These calculated values have been blurred a little, so none is exact.

Approximate HSE06+SOC puts the valence band offset (In0.25Al0.75As relative to In0.0625Al0.9375As0.4375Sb0.5625) for the interface of In0.25Al0.75As with In0.0625Al0.9375As0.4375Sb0.5625 grown on InP(110) at about -0.48 eV.
Modelling the interface of β-Al1.5Ga0.5O3 with β-AlGaO3 grown on β-AlGaO3(001) (remark: this method failed a lab check: barrier for holes) with approximate dielectric-dependent hybrid+SOC, one finds that the valence band offset (β-Al1.5Ga0.5O3 relative to β-AlGaO3) is -0.13 eV.
Question: For the interface of CdS0.6875Te0.3125 with Al0.375Ga0.625Sb grown on GaSb(110), what is the valence band offset (CdS0.6875Te0.3125 relative to Al0.375Ga0.625Sb) in approximate HSE06+SOC? Answer: about -1.32 eV.
Within the approximate HSE06+SOC approximation, the valence band offset (In0.375Al0.625N relative to Al0.25Ga0.75N) for the interface of In0.375Al0.625N with Al0.25Ga0.75N grown on ZnO(0001) (remark: this method failed a lab check: barrier for holes) takes the value 0.08 eV.
[approximate HSE06+SOC] The valence band offset (Zn0.9375Cd0.0625S0.375Se0.625 relative to Ge0.96875Sn0.03125) for the interface of Zn0.9375Cd0.0625S0.375Se0.625 with Ge0.96875Sn0.03125 grown on Ge(110) is -1.77 eV.
This section concerns the interface of AlP with Al0.5Ga0.5P grown on GaP(001), whose valence band offset (AlP relative to Al0.5Ga0.5P) in approximate HSE06+SOC is about -0.14 eV.
